Estimates, from a fitted model

ML-estimated E_g [eV]
YbNi0.85Y0.15O3 is 1.29
Eu4Ga2GdIO10 is 2.50
Dy6Ca4Ge8O29 is 5.04
Sr0.1Ca1.9SnS4 is 2.40
Cl9Rb3Sb2 [Pnma] is 2.79
Dy2CrAsO7 is 3.22
KAg7O4 is 1.56
tetragonal K1.54Ca0.54Ti7.46O16 [I4/m] is 3.23